Crystal	Symmetry	Theory	Result
MgLaGa3O7	Cmm2	ML-r2SCAN, quasi-harmonic to first order	mean linear thermal expansion at 300 K by r2SCAN 6.3 10⁻⁶/K
ThAl<sub>2</sub>CaO<sub>6</sub>	No. 11	ML-r²SCAN	mean linear thermal expansion at 300 K 7.9 ppm/K
Sn<sub>3</sub>ZnZr<sub>5</sub>	No. 62	ML-r2SCAN, quasi-harmonic to first order	mean linear thermal expansion at 300 K by r2SCAN 8.9 10⁻⁶/K
Mg4Zn2Ge3S12	Pnma	ML-r2SCAN, quasi-harmonic to first order	mean linear thermal expansion at 300 K by r2SCAN 9.4 10⁻⁶/K
IrCo<sub>2</sub>Nb<sub>2</sub>	No. 127	ML-r²SCAN	mean linear thermal expansion at 300 K 7.3 ppm/K
ordered Al<sub>0.75</sub>Ga<sub>0.25</sub>P	No. 11	ML-r2SCAN+rVV10	mean linear thermal expansion at 300 K 4.0 ppm/K
B<sub>5</sub>Pb<sub>5</sub>IO<sub>27</sub>	No. 2	ML-r²SCAN	mean linear thermal expansion at 300 K 6.9 ppm/K
Si3N4	P31c	ML-r2SCAN, quasi-harmonic to first order	mean linear thermal expansion at 300 K by r2SCAN 1.0 10⁻⁶/K
GaZn<sub>2</sub>O<sub>2</sub>N	No. 186	ML-r2SCAN, quasi-harmonic to first order	mean linear thermal expansion at 300 K by r2SCAN 4.3 10⁻⁶/K
PdNiSe	No. 62	ML-r2SCAN, quasi-harmonic to first order	mean linear thermal expansion at 300 K by r2SCAN 15.5 10⁻⁶/K
RuNb7	Im-3m	ML-r²SCAN	mean linear thermal expansion at 300 K 6.7 ppm/K
V<sub>2</sub>Yb<sub>2</sub>O<sub>7</sub> pyrochlore	-	ML-r2SCAN, quasi-harmonic to first order	mean linear thermal expansion at 300 K by r2SCAN 11.6 10⁻⁶/K
Ga<sub>4</sub>Ni<sub>4</sub>Y<sub>3</sub>	No. 71	ML-r2SCAN, quasi-harmonic to first order	mean linear thermal expansion at 300 K by r2SCAN 13.2 10⁻⁶/K
MgGa2O4	R-3	ML-r2SCAN, quasi-harmonic to first order	mean linear thermal expansion at 300 K by r2SCAN 1.0 10⁻⁶/K
Ni<sub>4</sub>Hf<sub>3</sub>Sb<sub>4</sub>	No. 121	ML-r2SCAN+rVV10	mean linear thermal expansion at 300 K 8.1 ppm/K
TiNbCrO5	Pmn21	ML-r2SCAN, quasi-harmonic to first order	mean linear thermal expansion at 300 K by r2SCAN 4.8 10⁻⁶/K